Machine-learning estimates, not calculations

| compound | theory | remark | work of separation per unit area [J/m2] |
|---|---|---|---|
| Fm-3m Ac(110) on P63/mmc CaIn2P2(10-10) | estimated r2SCAN+rVV10 | this method failed a lab check: work of separation | 1.47 |
| PtIn2(110) (Fm-3m) grown on Ta5B6(010) (Cmmm) | estimated r2SCAN+rVV10 | - | 3.01 |
| ZrRh3(110) (Pm-3m) grown on TiB2(10-12) (P6/mmm) | estimated r2SCAN+rVV10 | - | 4.86 |
| Cr2AlC(0001) (P63/mmc) grown on CsBr(110) (Pm-3m) | estimated r2SCAN+rVV10 | this method failed a lab check: work of separation | 0.47 |
| Ag(111) (Fm-3m) grown on SrSn(111) (Cmcm) | estimated r2SCAN+rVV10 | - | 1.38 |
| Im-3m Ta(100) on Fm-3m HoS(100) | estimated r2SCAN+rVV10 | - | 2.21 |
| Ag(111) (Fm-3m) grown on Ba2ZrO4(110) (I4/mmm) | estimated r2SCAN+rVV10 | this method failed a lab check: work of separation | 0.73 |
| P6/mmm YSi2(11-20) on Cmcm BaPdS2(110) | estimated r2SCAN+rVV10 | this method failed a lab check: work of separation | 0.64 |
| MgAg(110) (Pm-3m) grown on GaSe(0001) (P63/mmc) | estimated r2SCAN+rVV10 | this method failed a lab check: work of separation | 0.4 |
| FeRh(100) (Pm-3m) grown on MoSe2(0001) (P63/mmc) | estimated r2SCAN+rVV10 | this method failed a lab check: work of separation | 1.68 |
| P63mc GaN(10-10) on Fm-3m PbSe(100) | estimated r2SCAN+rVV10 | - | 0.88 |
| P63/mcm Ti5Si3(10-10) on P63/mmc NiAs(10-10) | estimated r2SCAN+rVV10 | - | 3.57 |
| I4/mcm Zr2Ni(211) on F-43m BP(100) | estimated r2SCAN+rVV10 | this method failed a lab check: work of separation | 4.27 |
| Fm-3m NiSi2(110) on C2/c Ta2O5(110) | estimated r2SCAN+rVV10 | this method failed a lab check: work of separation | 0.78 |
| Im-3m Fe(100) on Fm-3m Au(111) | estimated r2SCAN+rVV10 | - | 3.15 |
| MoO2(100) (P42/mnm) grown on SnF4(001) (I4/mmm) | estimated r2SCAN+rVV10 | this method failed a lab check: work of separation | 0.23 |
| ZrC(100) (Fm-3m) grown on WSi2(110) (I4/mmm) | estimated r2SCAN+rVV10 | - | 2.73 |
| BN(110) (F-43m) grown on K2O(110) (Fm-3m) | estimated r2SCAN+rVV10 | - | 0.72 |
| VN(100) (Fm-3m) grown on Ta2Si(101) (I4/mcm) | estimated r2SCAN+rVV10 | - | 2.53 |
| I41/a ZrGeO4(001) on Fm-3m MgO(100) | estimated r2SCAN+rVV10 | - | 0.73 |
| I41md NbAs(101) on Pm-3m CsPbBr3(110) | estimated r2SCAN+rVV10 | this method failed a lab check: work of separation | 0.85 |
| P6/mmm VB2(10-11) on Fd-3m Si(111) | estimated r2SCAN+rVV10 | this method failed a lab check: work of separation | 2.36 |
| Pnma BaSi2O5(100) on P-3m1 SrMg2As2(0001) | estimated r2SCAN+rVV10 | - | 0.66 |
| Fm-3m ZrC(100) on Cmcm HfSi2(001) | estimated r2SCAN+rVV10 | - | 2.29 |